At the ML-HSE06 with spin–orbit coupling level, ZnSe/In0.3125Al0.6875P on InP(001) (remark: this method failed a lab check) shows a VBM of ZnSe relative to In0.3125Al0.6875P of -0.2 eV.

At the ML-HSE06 with spin–orbit coupling level, the junction between Al0.875Ga0.125As and In0.0625Ga0.9375As grown on GaAs(110) (remark: this method failed a lab check) shows a VBM of Al0.875Ga0.125As relative to In0.0625Ga0.9375As of -0.5 eV.